# Properties predicted by machine learning for real and hypothetical materials (not first-principles results)

We ran ML-DFT-r2SCAN on W$_{7}$Sc$_{8}$Se$_{14}$S$_{8}$ (No. 146) and found that its modulus of rigidity is 38.6 GPa.

When TiPdFe (Amm2) is calculated with ML-DFT-r2SCAN, the modulus of rigidity is 58 GPa.